Approximate values from a learned model for possibly hypothetical materials (not calculations).

With ML-r2SCAN, we obtain for hexagonal LaNiAu (space group P-6m2) a predicted band gap including spin-orbit coupling of 0.00 eV.
With ML-r2SCAN, we obtain for hexagonal MnCo5Ge3 (space group P63/mcm) a predicted band gap including spin-orbit coupling of 0.00 eV.
With ML-r2SCAN+rVV10, we obtain for trigonal CsAu3S2 (space group P-3m1) a predicted band gap including spin-orbit coupling of 1.88 eV.
With ML-HSE06, we obtain for CsRb3Ca2Sn2 (space group Pm) a predicted band gap including spin-orbit coupling of 0.64 eV.
Calculations on monoclinic BaPt4P6 (space group C2/c) with ML-r2SCAN yield a predicted band gap including spin-orbit coupling of 0.55 eV.
With ML-r2SCAN, we obtain for hexagonal Zr3NiIrCuV3 (space group P-6) a predicted band gap including spin-orbit coupling of 0.00 eV.
Calculations on triclinic Si3Mo2S12 (space group P1) with ML-HSE06 yield a predicted band gap including spin-orbit coupling of 1.94 eV.
Calculations on tetragonal Ca2Ni3PtGe4 (space group P-4m2) with ML-HSE06 yield a predicted band gap including spin-orbit coupling of 0.03 eV.
With ML-r2SCAN+U, we obtain for LaNiNpO6 (space group P-31c) a predicted band gap including spin-orbit coupling of 1.04 eV.
Calculations on ScPS3 (space group P-1) with ML-HSE06+D3 yield a predicted band gap including spin-orbit coupling of 2.18 eV.
Calculations on monoclinic FrK2Tl2Cl3F3 (space group P21) with ML-HSE06 yield a predicted band gap including spin-orbit coupling of 2.07 eV.
Calculations on Tl5Ag3(P2S6)2 (space group C2/c) with ML-HSE06 yield a predicted band gap including spin-orbit coupling of 2.50 eV.
With ML-r2SCAN+U, we obtain for monoclinic Y15ScW16O48 (space group Cm) a predicted band gap including spin-orbit coupling of 2.30 eV.
Calculations on rhombohedral CTa4O11 (space group R32) with ML-r2SCANh yield a predicted band gap including spin-orbit coupling of 4.16 eV.
With ML-GW (G₀W₀@r2SCAN), we obtain for orthorhombic Mg2SnO4 (space group Cmce) a predicted band gap including spin-orbit coupling of 5.19 eV.
Calculations on KRbLaSe2O10 (space group P21) with ML-HSE06 yield a predicted band gap including spin-orbit coupling of 1.85 eV.